Neural-network predictions for real and hypothetical materials (not simulated directly).

Calculations on C42H22N8O2 [C2, #5] with ML-HSE06 yield an estimated band gap with spin-orbit coupling of 1.6 eV.
Calculations on BaSiGeSe2S2 [Pmn2_1, #31] with ML-HSE06 yield an estimated band gap with spin-orbit coupling of 2.8 eV.
Calculations on the palladium bismuth antimonide Pd6BiSb [Pmma, #51] with ML-r2SCAN yield an estimated band gap with spin-orbit coupling of 0.0 eV.
Calculations on Tb2Fe15SiMo12 [Pm, #6] with ML-r2SCAN (remark: 4f levels left out) yield an estimated band gap with spin-orbit coupling of 0.0 eV.
Calculations on CsMgGeP2 [P-1, #2] with ML-HSE06 yield an estimated band gap with spin-orbit coupling of 1.7 eV.
With ML-HSE06, we obtain for Zn2Ga4GeTe10 [P4/mmm] an estimated band gap with spin-orbit coupling of 0.6 eV.
With ML-r2SCAN, we obtain for La8RuSiPt2 [R-3m, #166] an estimated band gap with spin-orbit coupling of 0.0 eV.
With ML-r2SCAN+rVV10, we obtain for Zr2Hg3Bi3S6N2F5 [C2, #5] an estimated band gap with spin-orbit coupling of 1.8 eV.
Calculations on Ta4PtGa [P4/mcc] with ML-r2SCAN yield an estimated band gap with spin-orbit coupling of 0.0 eV.
Calculations on Cs4Pa3Cu2Pt3Se12 [P1, #1] with ML-r2SCAN+rVV10 yield an estimated band gap with spin-orbit coupling of 0.3 eV.
With ML-r2SCAN+rVV10, we obtain for UO2I2 [R-3m, #166] an estimated band gap with spin-orbit coupling of 0.4 eV.
With ML-r2SCAN, we obtain for Th14RhBi [P4/mmm] an estimated band gap with spin-orbit coupling of 0.0 eV.
Calculations on the nickel bismuth nitride Ni3BiN [P4/nmm, #129] with ML-r2SCAN+rVV10 yield an estimated band gap with spin-orbit coupling of 0.0 eV.
Calculations on Mg4Ir2Fe intermetallic [P4mm, #99] with ML-r2SCAN yield an estimated band gap with spin-orbit coupling of 0.0 eV.
With ML-r2SCAN+U, we obtain for GeB2O4 [R-3, #148] an estimated band gap with spin-orbit coupling of 4.2 eV.
With ML-HSE06, we obtain for MnPt2Se5O [Cmmm, #65] an estimated band gap with spin-orbit coupling of 0.0 eV.